Estimates for ideal, clean interfaces

Compound, Functional, Remark, Work of separation [J/m²]
P63/mmc Be(0001) on I41/a SrZnF4(001), estimated r2SCAN+rVV10, this method failed a lab check: work of separation, 0.7
Co2Si-structured Ni2Si(210) with a Li(110) overlayer, estimated r2SCAN+rVV10, "this method has passed no lab check, and failed one on pairs that react", 2.3
trigonal BeF2(10-10) with an orthorhombic PtO2(010) overlayer, estimated r2SCAN+rVV10, -, 1.6
cubic ThO2(110) with a β-Co(100) overlayer, estimated r2SCAN+rVV10, this method failed a lab check: work of separation, 0.9